Estimated by a model fitted to DFT

Formula  System  Method  Result
monoclinic HfO2  Cu_i-O_i pair  ML-HSE06  pair binding energy (Cu_i(+2) + O_i(+1) → Cu_i–O_i(+3)) -0.01 eV
tetragonal SrTiO3  substitutional Mg on the Sr sublattice beside Be substituting for Ti  estimated HSE06  binding energy (positive if they attract) (between neutral defects) 0.17 eV
α-quartz SiO2  F_i defect next to one Li atom in an interstitial position  surrogate HSE06  Fermi-level-dependent binding energy at the valence band's top -0.67 eV
SnO  diffusing Co interstitials in charge state +1, tetragonal  surrogate r2SCAN  migration enthalpy 0.77 eV